Compound & Symmetry & Theory & Shear modulus [GPa] \\
\hline
hexagonal Co3Sn2Zn & P6/mmm & ML-DFT-r2SCAN & 63 \\
triclinic Pd4RhRuY10 & P1 & ML-DFT-r2SCAN & 21 \\
monoclinic Cu2La12Sc6Sr3 & C2/m & ML-DFT-r2SCAN & 15 \\
orthorhombic B3BeW3 & Cmcm & ML-DFT-r2SCAN & 223 \\
tetragonal Co3PdSe4 & P-42m & ML-r2SCAN+rVV10 & 20 \\
orthorhombic AlMn2 & Cmcm & ML-DFT-r2SCAN & 63 \\
cubic Al8Ba16Nb7O48Ta & Fm-3m & ML-DFT-r2SCAN & 104 \\
triclinic Ba2CaHf3LiO12Ta & P1 & ML-DFT-r2SCAN & 88 \\
hexagonal InPdSm & P-62m & ML-DFT-r2SCAN & 28 \\
monoclinic Sc5Sn2 & C2/c & ML-DFT-r2SCAN & 36 \\
orthorhombic AuSb2Se & Pmmm & ML-DFT-r2SCAN & 23 \\
Co4Si2Ni6Pt3 & P21/m & ML-DFT-r2SCAN & 80 \\
Nb3Pd4Br2 & P3 & ML-DFT-r2SCAN & 17 \\
Cd2Cu4Ge2IrSe10 & P2 & ML-r2SCAN+rVV10 & 23 \\
orthorhombic AsCoO4Zn & Imma & ML-DFT-r2SCAN & 60 \\
Cr5O12 & P21/c & ML-r2SCAN+U & 36 \\
tetragonal BaBi2PtSi2 & P4mm & ML-DFT-r2SCAN & 21 \\
orthorhombic GeSeTe5Tl4 & Ama2 & ML-r2SCAN+rVV10 & 10 \\
orthorhombic HfPdSi & Pnma & ML-DFT-r2SCAN & 104 \\
trigonal Ga3InSe3Te & P3m1 & ML-r2SCAN+D4 & 16 \\
Zr4RuRh3 & I4/mmm & ML-DFT-r2SCAN & 34 \\
tetragonal Al9Au4Ga9Pd2Y6 & P-4 & ML-DFT-r2SCAN & 48 \\
rhombohedral Au4GaMgZn2 & R-3m & ML-DFT-r2SCAN & 19 \\
KSbO2 & C2/c & ML-r2SCAN+rVV10 & 20 \\
tetragonal In2P2PtSb & P-4m2 & ML-r2SCAN+rVV10 & 24 \\
orthorhombic Ba3Te4 & Immm & ML-DFT-r2SCAN & 12 \\
triclinic CdEr4Mo8O32Rb3 & P1 & ML-DFT-r2SCAN & 21 \\
orthorhombic GaPt2Zn & Pmmn & ML-DFT-r2SCAN & 47 \\
Sr5Zr3Pd20Au2 & P4/nmm & ML-DFT-r2SCAN & 45 \\
orthorhombic Ag2KNbSe4 & Ama2 & ML-r2SCAN+rVV10 & 7 \\
BaCaCrF7 & P2/c & ML-DFT-r2SCAN & 28 \\
trigonal CoLiRh & P-3m1 & ML-DFT-r2SCAN & 50 \\